Task: estimate the ML-DFT-r2SCAN result for Au2NiCu (#2).
Answer: predicted energy gap 0.00 eV